Estimated by a model fitted to DFT

crystal	theory	work of separation [J/m^2]
P4/nmm SmSF(001) covered by Pnma molybdenum trioxide (100)	surrogate r2SCAN+rVV10	0.6